Q: What does ML-RPBE give for the TbPtAs(10-11) surface (space group #187)?
A: The adsorption energy of H by RPBE is -0.54 eV.